junction between ZnₓCd₁₋ₓSe (x = 0.125) and CdS₁₋ₓSeₓ (x = 0.4375) on a (001) MgS₀.₃₁₂₅Se₀.₆₈₇₅ substrate / ML-HSE06 with spin–orbit coupling (remark: this method failed a lab check) / electron barrier from the first layer into the second: -0.02 eV
junction between ZnS₁₋ₓTeₓ (x = 0.625) and Al₀.₆₈₇₅Ga₀.₃₁₂₅As₀.₉₃₇₅P₀.₀₆₂₅ on a (001) GaAs substrate / ML-HSE06 with spin–orbit coupling (remark: this method failed a lab check) / electron barrier from the first layer into the second: -0.06 eV
junction between AlₓGa₁₋ₓAs (x = 0.3125) and In₀.₁₈₇₅Al₀.₆₈₇₅Ga₀.₁₂₅As on a (110) In₀.₆₈₇₅Al₀.₃₁₂₅P substrate / ML-HSE06 with spin–orbit coupling (remark: this method failed a lab check) / electron barrier from the first layer into the second: 0.29 eV
In0.25Ga0.75Sb/Al0.6875Ga0.3125Sb on InP0.1875Sb0.8125(001) / ML-HSE06 with spin–orbit coupling (remark: this method failed a lab check) / electron barrier from the first layer into the second: 0.66 eV
junction between gallium arsenide and InₓGa₁₋ₓAs (x = 0.625) on a (001) In₀.₁₂₅Ga₀.₈₇₅As substrate / ML-HSE06 with spin–orbit coupling (remark: this method failed a lab check) / electron barrier from the first layer into the second: -0.43 eV
junction between In₀.₃₁₂₅Al₀.₅₆₂₅Ga₀.₁₂₅Sb and In₀.₁₈₇₅Al₀.₈₁₂₅As₀.₁₈₇₅Sb₀.₈₁₂₅ on a (001) GaAs substrate / ML-HSE06 with spin–orbit coupling (remark: this method failed a lab check) / electron barrier from the first layer into the second: 0.00 eV
junction between AlAs₁₋ₓSbₓ (x = 0.6875) and AlₓGa₁₋ₓSb (x = 0.75) on a (001) In₀.₃₇₅Al₀.₆₂₅As substrate / ML-HSE06 with spin–orbit coupling (remark: this method failed a lab check) / electron barrier from the first layer into the second: 0.01 eV
junction between InₓGa₁₋ₓAs (x = 0.8125) and AlAs₁₋ₓSbₓ (x = 0.25) on a (001) GaAs substrate / ML-HSE06 with spin–orbit coupling (remark: this method failed a lab check) / electron barrier from the first layer into the second: 0.64 eV
MgS0.3125Te0.6875/AlAs0.5Sb0.5 on GaSb(001) / ML-HSE06 with spin–orbit coupling (remark: this method failed a lab check) / electron barrier from the first layer into the second: -0.32 eV
junction between ZnₓCd₁₋ₓSe (x = 0.4375) and CdS₁₋ₓTeₓ (x = 0.125) on a (001) Zn₀.₅Cd₀.₅Se substrate / ML-HSE06 with spin–orbit coupling (remark: this method failed a lab check) / electron barrier from the first layer into the second: -0.16 eV
ZnSe/AlAs0.25P0.75 on GaP(001) / ML-HSE06 with spin–orbit coupling (remark: this method failed a lab check) / electron barrier from the first layer into the second: -0.36 eV
junction between gallium arsenide and Al₀.₅₆₂₅Ga₀.₄₃₇₅As₀.₆₈₇₅P₀.₃₁₂₅ on a (110) Si₀.₉₆Ge₀.₀₄ substrate / ML-HSE06 with spin–orbit coupling (remark: this method failed a lab check) / electron barrier from the first layer into the second: -0.12 eV